Estimates, from a fitted model

For each compound: ML-estimated Young's modulus E [GPa]; ML-estimated enthalpy of formation from the elements [eV/atom]; ML-estimated α_L [10⁻⁶ K⁻¹]
Te0.98S0.02 is 41.5 -0.02 27.8
Ti0.18Nb0.82C is 500 -0.78 7.6
NaYbCl4 is 28.8 -2.42 22.6
Ce0.5Nd0.5Ir6 is 263 -0.27 6.0
Mn2NbPO8 is 126 -2.47 6.8
TaF2 is 97 -2.29 9.1
Mn2.33Co0.67GeO0.91 is 154 -0.71 14.2
Dy5Mg5Al12Mo6Pd4 is 152 -0.48 11.0
GdPIr is 151 -1.24 8.5
Al4GeTe4 is 48.9 -0.48 11.0
Ti2V2Zr3N is 163 -0.58 7.8
Tb2Te5O13 is 83 -1.90 12.7
Ti0.78W0.22C is 504 -0.83 7.6
AlTa4Se8 is 102 -0.95 9.7
La0.27Zr0.73CoSi is 219 -0.78 9.7
P0.66Cr2.34 is 244 -0.40 12.6
InFe3N is 243 -0.08 11.1
SrCuSb0.95Si0.05 is 86 -0.71 15.5
Pr2Ti2O7 is 218 -3.62 10.6
NbCoMo is 249 -0.12 8.3
Yb3VO7 (#225) is 177 -3.43 7.8
Sn0.7Pb0.3 (#227) is 45.9 0.05 7.4
CaZr0.3Ti0.7O3 is 242 -3.50 12.2
Dy3Nb0.2Ta0.8O7 is 205 -3.69 8.6
Si6As is 140 -0.06 4.1
AlSiMo (#63) is 297 -0.44 9.0
RbPt2 is 97 -0.19 15.5
Rh2FePb is 128 -0.14 12.1
MoPC is 414 -0.35 5.9
Ta5Ni4 is 267 -0.27 8.4
Si4C is 216 0.01 3.2
FeGaMg2 is 94 -0.11 18.0